# Learned estimates of DFT results (not calculations)

We ran ML-r2SCAN+rVV10 on TaGeBiTe$_{2}$Se$_{4}$ (102) (I$\bar{4}$2m) and found that its WF is 5.03 eV.
We ran ML-DFT-r2SCAN on In$_{4}$C$_{2}$F (011) (Imma) and found that its WF is 4.10 eV.